Estimated by a model fitted to DFT

Compound & Symmetry & System & Functional & Result \\
\hline
alpha-Al2O3 & R-3c & Ta on Al's site next to interstitial Cu & surrogate HSE06 & binding energy (positive if they attract) (Fermi level at the valence band's top) -1.97 eV \\
polar orthorhombic hafnium oxide & #29 & Re–La complex (ReHf–LaHf) & ML-predicted HSE06 & binding energy (positive if they attract) (La_Hf(-1) + Re_Hf(-3) → La_Hf–Re_Hf(-4)) -0.05 eV \\
3C-silicon carbide & - & H–I complex (H_{i}–I_{Si}) & surrogate HSE06 & binding energy (positive if they attract) (between neutral defects) 2.13 eV \\
wurtzite aluminum nitride & - & W–Li complex (WAl–LiAl) & surrogate HSE06 & binding energy (positive if they attract) (Fermi level at the conduction band's bottom) -0.58 eV \\
wurtzite gallium nitride & #186 & nitrogen divacancy (VN–VN) & ML-predicted HSE06 & binding energy (positive if they attract) (between neutral defects) 1.07 eV \\
diamond cubic silicon & - & Cl–Ga complex (Cl_{i}–Ga_{Si}) & ML-predicted HSE06 & binding energy (positive if they attract) (Fermi level at the conduction band's bottom) 0.69 eV \\
β-silicon nitride & - & Ti–Sc complex (TiSi–ScSi) & estimated HSE06 & binding energy (positive if they attract) (between neutral defects) 0.17 eV \\
InGaZnO4 & P2/m & Al on Ga's site next to Mg on In's site, an ordered alloy & estimated HSE06 & binding energy (positive if they attract) (Fermi level at mid-gap) 0 eV \\
low quartz (silica) & - & N–Cu complex (NO–CuSi) & ML-estimated HSE06 & binding energy (positive if they attract) (Cu_Si(-2) + N_O(-1) → Cu_Si–N_O(-3)) -0.85 eV \\
zincblende SiGe & - & C–As complex (CGe–AsSi), an ordered alloy & ML-predicted HSE06 & binding energy (positive if they attract) (As_Si(+1) + C_Ge(0) + e⁻ → As_Si–C_Ge(0)) 0.16 eV \\
magnesium oxide & #225 & magnesium divacancy (VMg–VMg) & ML-predicted HSE06 & binding energy (positive if they attract) (v_Mg(-1) + v_Mg(-1) → v_Mg–v_Mg(-2)) 0.85 eV \\
zincblende gallium phosphide & #216 & Ta–Sn complex (TaGa–SnGa) & ML-HSE06 & binding energy (positive if they attract) (Sn_Ga(+1) + Ta_Ga(0) → Sn_Ga–Ta_Ga(+1)) 0.14 eV \\
β-Ga2O3 & C2/m & vacancy of Ga next to interstitial O & estimated HSE06 & binding energy (positive if they attract) (v_Ga(-3) + O_i(0) → v_Ga–O_i(-3)) 0.78 eV \\